Rough figures, taken from calculations and perturbed at random

Calculations on interstitial chlorine diffusion in C (space group Fd-3m) (diamond-cubic, charge +1) with approximate r2SCAN yield a migration barrier (in all three dimensions) of 0.38 eV. Calculations on interstitial W atoms in the +4 charge state in InGaZnO4 (space group P2/m) (ordered crystalline) with approximate r2SCAN (remark: In r2SCAN a form with the displaced host atom further from the guest, or the host further rearranged, lies up to 0.8 eV below the lowest compact form) yield a migration energy (along [0 1 0]) of 0.73 eV. Calculations on vacancy-mediated In_Ga (V_Ga partner) [-3] in GaSb (zinc-blende) with approximate HSE06 yield a migration enthalpy (in all three dimensions) of 1.44 eV. With approximate r2SCAN, we obtain for Hf_i with charge +4 in Ga2O3 (β-phase) (remark: In r2SCAN a form with the displaced host atom further from the guest, or the host further rearranged, lies up to 0.4 eV below the lowest compact form) a rate-limiting migration barrier (along [0 0 1]) of 1.12 eV.